# Surrogate-model predictions for real and hypothetical materials

At the ML-r2SCAN meta-GGA level, the (001) LuAl7 surface [P4/mmm] shows a surface energy of 1.09 J/m². According to ML-r2SCAN meta-GGA, the (10-14) V2IrAl3 surface [R-3m] has a surface energy of 2.09 J/m². At the ML-r2SCAN meta-GGA level, the (331) surface of NiF2 [Fm-3m] shows a surface energy of 0.85 J/m². At the ML-r2SCAN meta-GGA level, the (301) ZnNi2Si2 surface [P21/m] shows a surface energy of 1.40 J/m². At the ML-r2SCAN meta-GGA level, the (110) surface of Sc5RuSb2 [I4/mcm] shows a surface energy of 0.96 J/m². According to ML-r2SCAN meta-GGA, the (110) Hf2Ni3Hg surface [P4mm] has a surface energy of 1.67 J/m². At the ML-r2SCAN+U level, the (11-1) CaNi2O5 surface [P-1] shows a surface energy of 0.92 J/m². According to ML-DFT (PBEsol), the (10-14) surface of Y2Fe3Ir [R-3m] has a surface energy of 2.05 J/m². According to ML-r2SCAN meta-GGA, the (010) surface of Sc2ZrIr2 [Pmc21] has a surface energy of 1.54 J/m². According to ML-r2SCAN meta-GGA, the (100) Mn3Zn5 surface [Cmmm] has a surface energy of 1.42 J/m². According to ML-r2SCAN meta-GGA, the (001) HMg2InSb4 surface [Pc] has a surface energy of 0.32 J/m². At the ML-r2SCAN meta-GGA level, the (310) Sc3Ir5B2 surface [P4/mbm] shows a surface energy of 2.46 J/m². According to ML-r2SCAN+rVV10, the (113) surface of K4Au2BiAs [Amm2] has a surface energy of 0.42 J/m². According to ML-r2SCAN meta-GGA, the (210) Ra2Ge surface [Pnma] has a surface energy of 0.45 J/m². According to ML-r2SCAN+D3, the (210) MgTa2N4 surface [Pnma] has a surface energy of 1.42 J/m². According to ML-r2SCAN+rVV10, the (1-22) ZnNi20B3P23 surface [P-1] has a surface energy of 1.34 J/m². At the ML-DFT (PBEsol) level, the (411) surface of Zr2Nb [I4/mcm] shows a surface energy of 1.90 J/m². According to ML-r2SCAN+rVV10, the (211) surface of Ag2ZnSnTe4 [I-4] has a surface energy of 0.47 J/m². At the ML-r2SCAN meta-GGA level, the (10-10) Sr4Cu3Si2 surface [P312] shows a surface energy of 0.67 J/m². At the ML-r2SCAN meta-GGA level, the (11-20) LuCo4B surface [P6/mmm] shows a surface energy of 2.37 J/m². At the ML-r2SCAN meta-GGA level, the (100) ScMgPdIn surface [F-43m] shows a surface energy of 1.24 J/m². According to ML-r2SCAN meta-GGA, the (100) Hf3Ti8V16B32Rh21 surface [Pmm2] has a surface energy of 2.71 J/m². At the ML-r2SCAN meta-GGA level, the (103) Ca3Ta4Nb2O18 surface [P-1] shows a surface energy of 0.96 J/m². According to ML-r2SCAN meta-GGA, the (10-1) SrHfAg6P2O11 surface [P-1] has a surface energy of 0.54 J/m². According to ML-r2SCAN meta-GGA, the (2-1-12) surface of Ti2V4C5 [P3112] has a surface energy of 2.01 J/m². At the ML-r2SCAN+rVV10 level, the (11-20) IrTe surface [R3m] shows a surface energy of 0.91 J/m². At the ML-r2SCAN meta-GGA level, the (130) Dy2CO surface [C2/c] shows a surface energy of 1.17 J/m². At the ML-r2SCAN meta-GGA level, the (010) V5Ir3Rh2 surface [Cmmm] shows a surface energy of 2.68 J/m². At the ML-r2SCAN meta-GGA level, the (100) Zr2V3Sn6Te7Au surface [P1] shows a surface energy of 0.46 J/m². At the ML-r2SCAN meta-GGA level, the (11-20) NaLi2Pb3 surface [P6/mmm] shows a surface energy of 0.36 J/m². At the ML-DFT (PBEsol) level, the (10-11) surface of Ca3Pd2 [R-3] shows a surface energy of 0.74 J/m². According to ML-r2SCAN meta-GGA, the (20-1) surface of Sn2Te5 [C2/m] has a surface energy of 0.11 J/m².